Estimates, from a fitted model

For each compound: ML-estimated lattice parameter c [nm]; ML-estimated bulk modulus [GPa]; ML-estimated enthalpy of formation [eV/atom]
LiNa<sub>2</sub>BN<sub>2</sub> (I4/mmm): 0.97 51 -0.72
NaDyZnAs<sub>2</sub> (P-3m1): 0.78 52 -0.94
Sr<sub>3</sub>IrSb<sub>5</sub> (P6<sub>3</sub>/mcm): 0.79 48 -0.79
Sr<sub>5</sub>Ho<sub>8</sub>Zn<sub>4</sub>O<sub>21</sub> (I4/m): 0.77 130 -3.29
SiH<sub>6</sub>SO<sub>8</sub> (I4<sub>1</sub>/amd): 1.05 31 -1.55
DyAl3(BiO3)4 (R32): 1.14 110 -2.39
Ce<sub>4</sub>S<sub>2</sub>O<sub>11</sub> (P4<sub>2</sub>/n): 0.75 110 -3.04
Zn<sub>2</sub>Si<sub>6</sub>NiOs (P-3m1): 1.39 140 -0.26
MoOSe (P6<sub>3</sub>/mmc): 0.99 68 -1.36
SnSiTe<sub>3</sub> (P-31m): 0.84 29 -0.22
Sr3RuCoO6 (R-3c): 1.05 120 -2.35
MgNiS<sub>2</sub> (P-3m1): 0.74 70 -1.02
Y<sub>8</sub>RhIn<sub>3</sub> (P6<sub>3</sub>mc): 0.77 58 -0.54
Al10SmMo2 (I4/mmm): 0.95 110 -0.33